Machine-learning estimates, not calculations

Al$_{2}$O$_{3}$ (aluminium oxide) (C2/m), migration of the Fe interstitial, θ-phase, 2+ charge state
functional: surrogate r2SCAN
migration barrier: 0.58 eV

hexagonal boron nitride, C-for-B substitution adjacent to a Ga-for-B substitution
functional: surrogate HSE06
association energy for neutral defects (energy released on pairing): 0.33 eV

Ga$_{2}$O$_{3}$ (gallia) (C2/m), diffusion of O-site As via O vacancies, β-phase, 1- charge state
functional: estimated r2SCAN
migration barrier: 3.69 eV

c-elemental silicon, substitutional P adjacent to interstitial Fe
functional: ML-estimated HSE06
remark: shallow levels aren't counted
(2+/+) level relative to the valence band maximum: 0.28 eV

beta-trisilicon tetranitride, Al-for-Si substitution adjacent to an Al-for-Si substitution
functional: ML-HSE06
association energy for Fermi level in the middle of the gap (energy released on pairing): -0.75 eV

m-hafnium dioxide, Si-for-Hf substitution adjacent to a Te-for-O substitution
functional: ML-estimated HSE06
remark: shallow levels aren't counted
(0/2−) level's depth below the conduction band minimum: 0.54 eV

CaF2 (Fm-3m), Ge on Ca's site next to Zn on Ca's site
functional: ML-predicted HSE06
association energy for (Ge$_{\mathrm{Ca}}$-Zn$_{\mathrm{Ca}}$)[2−] from Ge$_{\mathrm{Ca}}$[2−] + Zn$_{\mathrm{Ca}}$[0] (energy released on pairing): 0.78 eV

wurtzite AlN (P63mc), La on Al's site next to S on N's site
functional: surrogate HSE06
remark: shallow levels aren't counted
(2+/+) level relative to the valence band maximum: 0.19 eV

ZnO (zinc monoxide) (P6$_{3}$mc), migration of the vanadium interstitial, wurtzite, 5+ charge state
functional: surrogate r2SCAN
migration barrier: 1.48 eV

α-quartz GeO2 (P3121), C on O's site next to S on O's site
functional: ML-HSE06
association energy for (C$_{\mathrm{O}}$-S$_{\mathrm{O}}$)[2+] from C$_{\mathrm{O}}$[2+] + S$_{\mathrm{O}}$[0] (energy released on pairing): 1.67 eV

ZB gallium monoarsenide, C-for-As substitution adjacent to an In-for-Ga substitution
functional: ML-estimated HSE06
association energy for (C$_{\mathrm{As}}$-In$_{\mathrm{Ga}}$)[−] from C$_{\mathrm{As}}$[−] + In$_{\mathrm{Ga}}$[0] (energy released on pairing): 0.07 eV

HfZrO4 (Pc), Mg on Zr's site next to Ti on Hf's site, an ordered alloy
functional: ML-predicted HSE06
association energy for neutral defects (energy released on pairing): 0.4 eV